# Output of a DFT surrogate for possibly hypothetical materials (not calculations)

We ran an ML model of a learned potential on amorphous Si76Sr24 oxide and found that its density is 2.80 g/cm³. When amorphous Al54La38Sb8 oxide is calculated with an ML model of a learned potential, the density is 4.55 g/cm³.